rhombohedral silver indium oxide AgInO2 [R-3m] by ML-r2SCAN → ε(0) 8.6
tetragonal In2SiO5 [P42/mnm], (001) facet by ML-r2SCAN → VBM depth below vacuum 6.94 eV
Mn11IrHf12Te36 [P321] by ML-HSE06+D3 → formation enthalpy -0.74 eV/atom
Ba5Pt2Sc2O5 [I4/mmm], (112) surface by ML-PBEsol → E_vac − EF 1.97 eV
rhombohedral scandium tin sulfide Sc3SnS6 [R-3], (10-10) facet, from the bulk band edges by ML-r2SCAN → VBM depth below vacuum 5.28 eV
Sc2Si2O7 (110)–Ce (001) interface by ML-r2SCAN+rVV10 with HSE06 band edges → Schottky barrier Φn 1.22 eV
trigonal lanthanum scandium aluminum nitride LaScAlN3 [P-3], (10-11) facet, from the bulk band edges by ML-HSE06 → VBM depth below vacuum 3.53 eV
cubic Y2Si2O7 [Fd-3m], O vacancy defect by ML-DD-RSH-CAM (remark: further charges may be stable) → (0/−) charge transition level above the VBM 6.97 eV